Within ML-RPBE, the (100) face of cubic AlSc$_{3}$ (No. 221) is found to have a RPBE ΔE$_{ads}$(*O) of -3.61 eV. The (11$\bar{2}$3) face of rhombohedral K$_{2}$O$_{6}$TeZr (No. 148) was studied in an ML model of the study of adsorption in HSE06 (starting from r2SCAN's structures), where its ΔE_S* (HSE06) equals 0.06 eV. Within an ML model of the study of adsorption in HSE06+D4 (starting from r2SCAN's structures), the (011) face of triclinic ordered GaAs$_{0.5}$P$_{0.5}$ (No. 1) is found to have an adsorption energy of hydrogen from HSE06 with the D4 dispersion correction of 0.25 eV. Within an ML model of the study of adsorption in HSE06 (starting from r2SCAN's structures), the (001) face of tetragonal As$_{4}$CuFe$_{3}$Mn$_{4}$ (No. 129) is found to have an E$_{ads}$ of H$_{2}$O (HSE06) of -0.48 eV. The (100) surface of NiAlGe (P21) was studied in ML-RPBE, where its CO adsorption energy (RPBE) equals -0.89 eV. Within an ML model of the study of adsorption in HSE06+D4 (starting from r2SCAN's structures), the (100) surface of HfO2 (P42/mnm) is found to have an adsorption energy of hydrogen from HSE06 with the D4 dispersion correction of 1.21 eV. The (001) surface of ZrRe6Ge (P4/mmm) was studied in ML-r2SCAN meta-GGA, where its DFT-r2SCAN HCOO adsorption energy equals -2.41 eV. The (010) surface of Ce3Zn13CoB4 (Cm) was studied in ML-RPBE, where its RPBE ΔE$_{ads}$(*H) equals -0.53 eV.